Estimated by a model fitted to DFT

compound, symmetry, system, method, remark, result
diamond cubic Si, Fd-3m, Pd on Si's site next to interstitial Si, ML-predicted HSE06, -, "binding energy Eb (Pd_Si^{-} + Si_i^{0} → (Pd_Si-Si_i)^{-}, positive means attraction) 2.36 eV"
gallium phosphide, -, "F diffusing interstitially, q=+1", surrogate r2SCAN, -, migration barrier 1.5 eV
monoclinic zirconia, -, Na substitutional on Zr paired with a Zr vacancy defect, surrogate HSE06, shallow levels aren't counted, (-/3-) level relative to the valence band maximum 1.82 eV
hexagonal lanthanum oxide, P-3m1, C substitutional on O paired with a Sr substitutional on La, surrogate HSE06, shallow levels aren't counted, (5+/3+) level's depth below the conduction band minimum 2.66 eV
corundum alumina, R-3c, "Fe diffusing interstitially, q=+1", ML-predicted HSE06, -, migration barrier 2.67 eV
calcium fluoride, Fm-3m, As substitutional on Ca paired with a Mn substitutional on Ca, surrogate HSE06, -, "binding energy Eb (As_Ca^{+} + Mn_Ca^{0} → (As_Ca-Mn_Ca)^{+}, positive means attraction) 0.57 eV"
beta-Ga2O3, C2/m, interstitial Cl next to interstitial H, ML-HSE06, -, "binding energy Eb (Cl_i^{0} + H_i^{+} → (Cl_i-H_i)^{+}, positive means attraction) 0.33 eV"
HfO2, Pca21, "Lu migration by the vacancy mechanism, polar orthorhombic, on Hf's site, paired with a vacancy of Hf, charge -5", surrogate r2SCAN, -, migration barrier 2.86 eV